Q: What does ML-r²SCAN give for CuNaHfSe3 in P21/m?
A: The hole effective mass mh* is 0.81 m_e.

Task: estimate the ML-r2SCAN+rVV10 result for Li2GaH7NF9 in P21.
Answer: hole effective mass mh* 22.9 m_e